Machine-learning estimates, not calculations

Within ML-r²SCAN+rVV10, Fm-3m Au(111) on P63/mmc SrCuAs(0001) (remark: this method failed a lab check: work of separation) is found to have a work of separation of 1.35 J/m². Within ML-r²SCAN+rVV10, a film of γ-Li$_3$PO$_4$(100) on α-Li$_2$O(111) is found to have a work of separation of 0.51 J/m².